These calculated values have been blurred a little, so none is exact.

In the case of Cu_i at the In<sub>0.5</sub>Al<sub>0.5</sub>As/InP(001) heterointerface (1.43×10¹⁴ per cm²), the impurity segregation energy (interface minus bulk InP) from approximate DFT (r2SCAN) is -0.02 eV.
Density functional theory with approximate DFT (r2SCAN) puts the migration barrier ΔE<sub>m</sub> in all three dimensions (upper limit) for diffusion of interstitial Ca in ordered zinc-blende GaInAs<sub>2</sub> (q = +2) at about 1.4 eV.
Evaluating the binding energy of the complex (isolated defects minus complex) for (Sn<sub>Hf</sub>-Cu<sub>i</sub>)<sup>••</sup> formed from Sn<sub>Hf</sub><sup>×</sup> + Cu<sub>i</sub><sup>••</sup> for interstitial Cu next to substitutional Sn on the Hf site (Cu<sub>i</sub>–Sn<sub>Hf</sub>) in m-hafnium oxide with approximate PBE0 gives about 0.4 eV.
Within approximate DFT (r2SCAN), the activation energy of diffusion for Mn migration by the vacancy mechanism in Ti (P63/mmc, hcp, on Ti's site, paired with a vacancy of Ti) comes to about 2.97 eV.
According to approximate DFT (r2SCAN), the binding energy of the complex (isolated defects minus complex) for (Nb<sub>Hf</sub>-S<sub>O</sub>)<sup>•••</sup> formed from Nb<sub>Hf</sub><sup>•</sup> + S<sub>O</sub><sup>••</sup> for Nb on Hf's site next to S on O's site in monoclinic HfO2 (P21/c) (remark: a level of Nb_Hf–S_O may be missing) equals about -0.78 eV.
If approximate hybrid DFT (HSE06) is used for a missing Al atom (VAl) in zinc-blende aluminum arsenide (F-43m) (remark: v_Al can rearrange into a lower defect), the resulting (-/0) charge transition level above the VBM is 1.2 eV.
Checked the approximate DFT (r2SCAN) migration barrier ΔE<sub>m</sub> in all three dimensions (upper limit) for Ta migration by the vacancy mechanism in HfO2 (P21/c, monoclinic, on Hf's site, paired with a vacancy of Hf, charge -3) and got about 4.03 eV.
Note on substitutional Se on the As site next to As on the Ga site (SeAs–AsGa) in zinc-blende gallium arsenide (remark: at or just beyond a band edge in HSE06): (-/+) charge transition level above the VBM with approximate DFT (r2SCAN) is about 1.17 eV.
Based on approximate hybrid DFT (HSE06), the binding energy of the complex (isolated defects minus complex) for neutral pair from neutral constituents for substitutional O on the C site next to substitutional Mg on the Si site (OC–MgSi) in 4H-silicon carbide (P6<sub>3</sub>mc) is estimated at about 6.28 eV.
The approximate r²SCAN+rVV10 prediction for the unrelaxed work of separation W<sub>sep</sub> of chromium (110)/1L-SnO is about 2.20 J/m^2.
The table lists the approximate hybrid DFT (HSE06) E(dopant in Al<sub>0.25</sub>Ga<sub>0.75</sub>As) − E(dopant in GaAs) for interfacial Cd occupying Al or Ga lattice sites in the Al<sub>0.25</sub>Ga<sub>0.75</sub>As/GaAs(001) heterostructure (1.56×10¹⁴ per cm²) as about 0.04 eV.
Result for interstitial H next to a missing S atom (H<sub>i</sub>–v<sub>S</sub>) in 2H-tungsten disulfide (P6<sub>3</sub>/mmc), approximate hybrid DFT (HSE06) level, binding energy of the complex (isolated defects minus complex) for neutral pair from neutral constituents: 2.3 eV.
In approximate DFT (r2SCAN), the impurity segregation energy (interface minus bulk GaN) associated with Se in place of N at the interface of In0.25Ga0.75N on GaN(0001) (0.95×10¹⁴ per cm²) is -0.77 eV.
In this work, the impurity segregation energy (interface minus bulk GaAs) for Cd in place of Ga or In at the interface of In0.5Ga0.5P on GaAs(001) (1.56×10¹⁴ per cm²) at the approximate DFT (r2SCAN) level is about -0.1 eV.
For the junction between germanium and AlAs<sub>0.9375</sub>Sb<sub>0.0625</sub> grown on Ge(110), the approximate HSE06 + spin-orbit coupling ΔE<sub>v</sub> (Ge relative to AlAs<sub>0.9375</sub>Sb<sub>0.0625</sub>) is about 1.30 eV.
What does approximate hybrid DFT (HSE06) give for the metastable (-/0) charge transition level below the CBM of Be on Ga's site next to S on O's site in β-Ga2O3 (C2/m)? about 2.7 eV.
What does approximate DFT (r2SCAN) give for the free energy of solute segregation to grain boundaries of a solid solution of rhodium in copper at a temperature of 750 K? -0.04 eV.
The predicted binding energy of the complex (isolated defects minus complex) for neutral pair from neutral constituents for interstitial Li next to a lattice vacancy (Li<sub>i</sub>–v<sub>Ge</sub>) in germanium-I (remark: the atom fills the vacancy), using approximate hybrid DFT (HSE06), is 1.1 eV.
